Predictions of a model fitted to DFT for real and hypothetical materials (not calculations)

orthorhombic P in Cmce, #64, substitutional Si dopant (Si(P)) by ML-r2SCAN+rVV10 with HSE06 band edges (remark: further charges may be stable) -> acceptor ionization energy (0/−1) 0.0 eV
trigonal Al2C2Mg in P-3m1, #164, Li dopant on a Mg site (Li(Mg)) by ML-DD-RSH-CAM (remark: further charges may be stable) -> acceptor ionization energy (0/−1) 0.0 eV